Estimated by a model fitted to DFT

1. Sr₂Nb₂O₇(010)/AlInAs₂(100) [zincblende (110)] stack: ML-r2SCAN+rVV10 work of separation W_sep 1.21 J m-2
2. NbAs₂(201̄)/NiTe₂(0001) stack: ML-r2SCAN+rVV10 work of separation W_sep 0.83 J m-2
3. Ni₅Ge₃(100)/Li₃Sb(100) stack: ML-r2SCAN+rVV10 (remark: this method failed a lab check: work of separation) work of separation W_sep 2.05 J m-2
4. Tl(0001) on Mo2C(101) (ζ-Fe2N structure): ML-r2SCAN+rVV10 (remark: this method has passed no lab check, and failed one on pairs that react) work of separation W_sep 1.82 J m-2
5. W-terminated W₂B(001) covered by Ni(111): ML-r2SCAN+rVV10 (remark: this method has passed no lab check, and failed one on pairs that react) work of separation W_sep 5.45 J m-2
6. Pr₂O₂S(0001)/WSe₂(0001) stack: ML-r2SCAN+rVV10 work of separation W_sep 0.35 J m-2
7. NdCd(100)/ErSb(100) stack: ML-r2SCAN+rVV10 work of separation W_sep 1.73 J m-2
8. TaRu(101)/Te(101̄0) stack: ML-r2SCAN+rVV10 (remark: this method failed a lab check: work of separation) work of separation W_sep 2.82 J m-2